To the reader: each result here is what a machine-learned model estimates the named functional would give, not a calculation or measurement. Some random noise has been added.

The ML-r2SCAN data give the relaxed separation work for the In(101)/YF3(111) (β-YF3 structure) interface with 5.9 atoms of Zr per square nanometre (remark: not checked against measurements) as about 0.4 J/m².
The ML-r2SCAN functional places the best-site segregation energy (interface minus semiconductor interior) for N on the Si sublattice in the interfacial region of Sb/Si(110) (remark: an idealized interface) at about -1.3 eV.
The binding energy (drop in energy from two distant neutral defects to one neutral pair) for substitutional W on the Cu site and a single Cl atom replacing O on neighbouring sites in cuprite Cu2O, according to ML-HSE06, is 0.5 eV.
The ML-r2SCAN+rVV10 prediction for the relaxed separation work (lower of the values for leaving the impurity on the film or on the substrate) of the Sn(100)/rock salt-type NbC(001) interface with an amount of C equivalent to 0.33 ML (remark: this method has passed no lab check, and failed one on pairs that react) is 1.3 J/m2.
The ML-HSE06 number for the complex binding energy (sum of the two neutral formation energies minus that of the neutral pair) of interstitial Zr with Y occupying one B site as its nearest neighbour in zinc-blende BAs is about 1.5 eV.
Property: relaxed separation energy per unit area; system: Pt(001) on baddeleyite-type HfO2(-111) with 3.1 atoms of F per square nanometre trapped beneath the film (remark: this method failed a lab check: a work of adhesion's change between two substrates); ML-r2SCAN+rVV10 value: 1.7 J/m2.
For Cu(111) on corundum-type Al2O3(0001) with Cl impurities at 8.9e14 cm⁻² trapped beneath the film (remark: this method failed a lab check: a work of adhesion's change between two substrates), we find the ML-r2SCAN+rVV10 interfacial work of separation (both surfaces relaxed, impurity retained by the one that binds it more strongly) to be about 0.9 J/m².
Our ML-r2SCAN estimate of the dopant segregation energy (best interface site relative to the semiconductor interior, negative if the interface is preferred) for F at an interstitial site at the boundary between Si(111) and a film of Rh2Si (Co2Si type) (remark: an idealized interface) is -0.96 eV.
Within the ML-r2SCAN approximation, the best-site segregation energy for substitutional Se at the MoNi4/Si(111) interface (remark: an idealized interface) takes the value -2.3 eV.
Using ML-HSE06, we find that the total binding energy for a cluster of two Si and two Sn substituted next to a vacancy in Ge (Fd-3m) (remark: all defects neutral) is about 1.4 eV.
Property: defect-pair binding energy; system: a defect pair in WSe2 (P63/mmc) with the Ag_W substitutional defect next to a vacant W site (remark: all defects neutral); ML-HSE06 value: 0.2 eV.
Q: What is the ML-r2SCAN relaxed interfacial work of separation for the interface between Co(0001) and In2O3(11-20) (corundum structure) containing O at 0.21 monolayer coverage (remark: not checked against measurements)? A: 1.4 J/m2.
Method: ML-r2SCAN+rVV10; property: work of separation after relaxation; structure: Pd(111) bonded to CaO(110) (rock salt structure) with S at an areal density of 11.6 nm^-2 in between (remark: this method failed a lab check: a work of adhesion's change between two substrates); value: 1.2 J/m².
Within the ML-r2SCAN approximation, the dopant segregation energy for substitutional Sn at the interface of Si(001) with an overlayer of PtGe (MnP type) (remark: an idealized interface) takes the value -0.27 eV.
We report the ML-r2SCAN energy of segregation (dopant at the optimal interface site minus dopant in the semiconductor) for the Rh/Si(001) interface with interstitial F (remark: an idealized interface) as -1.9 eV.
Property: work of separation (relaxed, with the impurity staying on whichever surface gives the lower energy); system: a film of Fe(110) on Sn-ended 211 MAX-type Zr2SnC(0001) with N at a dose of 1.4e15 cm^-2 at the interface (remark: not checked against measurements); ML-r2SCAN value: about 0.34 J/m2.
System: an interstitial Na atom and As occupying one O site on neighbouring sites in BeO (P63mc); functional: ML-HSE06; pair binding energy (energy of the isolated neutral defects minus that of the neutral pair): about 4.93 eV.
